Surrogate-model predictions for possibly hypothetical materials (not first-principles results).

When the (310) surface of ZrTi5Al8Ge (I41/amd) is calculated with ML-RPBE, the DFT-RPBE adsorption energy E_ads of N is -2.04 eV.

We ran ML-r2SCAN on a-Sn0.73Si0.04Te0.16S0.07 (remark: a learned potential made the glass) and found that its DC dielectric constant is 30.3.